# Neural-network predictions for materials that may not exist (not first-principles results)

At the ML-r²SCAN+rVV10 level, HgP2Se2Cl2 [C2/m] shows a spin-orbit-corrected cohesive energy E<sub>coh</sub> of 2.63 eV/atom. At the ML-r²SCAN level, Au<sub>6</sub>PtY<sub>2</sub> [C2/m, monoclinic] shows a spin-orbit-corrected cohesive energy E<sub>coh</sub> of 4.55 eV/atom. At the ML-r²SCAN+rVV10 level, AgSc<sub>3</sub>GeTe<sub>7</sub> [P6<sub>3</sub>, hexagonal] shows a spin-orbit-corrected cohesive energy E<sub>coh</sub> of 3.80 eV/atom. At the ML-r²SCAN level, Al<sub>3</sub>MoFe<sub>2</sub> [P4/mmm, tetragonal] shows a spin-orbit-corrected cohesive energy E<sub>coh</sub> of 4.48 eV/atom. At the ML-r²SCAN level, HfBa6NiGe5 [P6mm] shows a spin-orbit-corrected cohesive energy E<sub>coh</sub> of 3.79 eV/atom. At the ML-r²SCAN+rVV10 level, TaTeBr [C2/m, monoclinic] shows a spin-orbit-corrected cohesive energy E<sub>coh</sub> of 4.51 eV/atom. At the ML-r²SCAN level, TePt<sub>2</sub>O<sub>4</sub> [P-4c2, tetragonal] shows a spin-orbit-corrected cohesive energy E<sub>coh</sub> of 3.97 eV/atom. According to ML-r²SCAN, ZnMn [Pm-3m, cubic] has a spin-orbit-corrected cohesive energy E<sub>coh</sub> of 2.54 eV/atom.